Machine-learning estimates for known or invented materials.

Q: What does ML-r2SCAN meta-GGA give for CeNSe₄Ti₃ (Pmmn)?
A: The estimated Eg is 0.00 eV.

Task: estimate the ML-r2SCAN with HSE06 band edges result for the point defect Zr_{La} in lanthanum disilicate (La₂Si₂O₇) (P-1) (remark: further charges may be stable).
Answer: (1+/0) charge transition level above the VBM 4.93 eV

Q: What does ML-r2SCAN+D3 give for amorphous Si₁₀As₈Te₆₄Se₁₈ (remark: a learned potential made the glass)?
A: The formation energy E_f is 0.02 eV per atom.

Q: What does ML-r2SCAN+rVV10 give for AgCa₂Ni₃Sb₄ (P2)?
A: The ΔEf is -0.51 eV per atom.

Q: What does ML-r2SCAN meta-GGA give for Zr2Cu on BP(001)?
A: The interfacial energy per unit area (γ_int) is -0.02 J/m^2.

Q: What does ML-r2SCAN meta-GGA give for ordered CdSe₀.₇₅S₀.₂₅(101) surface (Pmn2₁)?
A: The ionization potential is 6.03 eV.

Q: What does ML-r2SCAN meta-GGA give for ordered Ba₀.₅Sr₀.₅Cu₅ (Pmmm)?
A: The ΔEf is 0.03 eV per atom.

Task: estimate the ML-r2SCAN meta-GGA result for crystalline Hf₃VN₄/HfO₂ (remark: a learned potential made the glass).
Answer: work of separation with slabs frozen at the interface geometry 2.47 J/m^2